Surrogate-model predictions.

Si0.1875Ge0.8125/MgS0.5625Te0.4375 on Zn0.6875Cd0.3125Se(001) was studied in ML-HSE06 with spin–orbit coupling (remark: this method failed a lab check), where its valence band offset (Si0.1875Ge0.8125 relative to MgS0.5625Te0.4375) equals 1.43 eV.
Within ML-r²SCAN+rVV10 with HSE06 band edges, the rhombohedral MoS2 (0001)/MgH2 (100) interface is found to have a valence band offset (MoS2 relative to MgH2) of 1.51 eV.